Surrogate-model predictions

orthorhombic Ru5Si3(010) on a tetragonal PaAs2(001) substrate by ML-r2SCAN+rVV10 => work of separation per unit area 2.94 J/m2
P63/mmc InSe(0001) on Pnma BaCu2S2(101) by ML-r2SCAN+rVV10 => work of separation per unit area 0.39 J/m2
α-CdP2(100) on an orthorhombic CaTiO3(010) substrate by ML-r2SCAN+rVV10 => work of separation per unit area 0.81 J/m2
film of CoAl(110) on CaTiO3(001) (orthorhombic perovskite structure) by ML-r2SCAN+rVV10 (remark: this method failed a lab check: a work of adhesion's change between two substrates) => interface separation energy 1.09 J/m2